{"formula": "NaCu6Se4", "sg": "R-3m", "case": "(0001) surface", "xc": "an ML model of the study of adsorption in HSE06+D4 (starting from r2SCAN+rVV10's structures)", "E_ads(O) from HSE06+D4 [eV]": 2.22}
{"formula": "NdSiO3(112)", "sg": "P2_1/m", "xc": "ML-r2SCAN+U", "remark": "4f levels left out", "valence band maximum below the vacuum level [eV]": 5.07}
{"formula": "gallium orthoniobate", "sg": "P2/c", "case": "O vacancy defect", "xc": "ML-r2SCAN with HSE06 band edges", "remark": "further charges may be stable", "(0/-) thermodynamic transition level above the valence band edge [eV]": 3.98}
{"formula": "Sr6Sn5AsPt8", "sg": "P-6m2", "xc": "ML-r2SCAN+rVV10", "estimated energy gap [eV]": 0.00}